{"formula": "InGaAs2", "sg": "P-4m2", "case": "Cr on Ga's site, in the growth that favours it most", "xc": "ML-r2SCAN+rVV10 with HSE06 band edges", "remark": "further charges may be stable", "formation energy E_f of the defect with charge 0 for a Fermi level at the top of the valence band [eV]": 1.20}
{"formula": "Tl2SiS3", "sg": "No. 2", "case": "P dopant on a Si site (P_Si), at the allowed chemical potentials that minimize its formation energy", "xc": "ML-r2SCAN+rVV10 with HSE06 band edges", "remark": "further charges may be stable", "formation energy E_f of the defect with charge 0 for a Fermi level at the top of the valence band [eV]": 1.13}
{"formula": "Al4Y2O9", "sg": "No. 2", "case": "Y-on-Al antisite defect (Y_Al), at the allowed chemical potentials that minimize its formation energy", "xc": "ML-r2SCAN with HSE06 band edges", "remark": "further charges may be stable", "formation energy E_f of the defect with charge 0 for a Fermi level at the top of the valence band [eV]": 1.69}
{"formula": "Cu2BeSnSe4", "sg": "I-4", "case": "interstitial H, in the growth that favours it most", "xc": "ML-r2SCAN with HSE06 band edges", "remark": "further charges may be stable", "formation energy E_f of the defect with charge 0 for a Fermi level at the top of the valence band [eV]": 2.09}